Values estimated by a neural network for materials that may not exist

When ErAu on AlN(10-10) is calculated with ML-r2SCAN with HSE06 band edges (remark: this method failed a lab check; 4f levels left out), the n-type Schottky barrier is 2.54 eV.
When NbO on top of GaP (110) is calculated with ML-r2SCAN with HSE06 band edges (remark: this method failed a lab check), the n-type Schottky barrier is 1.23 eV.
When MoNi<sub>3</sub> on top of AlGaSb<sub>2</sub> (110) is calculated with ML-r2SCAN with HSE06 band edges (remark: this method failed a lab check), the n-type Schottky barrier is 0.39 eV.
When PtBi2 on 4H-SiC(000-1) is calculated with ML-r2SCAN with HSE06 band edges (remark: this method failed a lab check), the n-type Schottky barrier is 1.28 eV.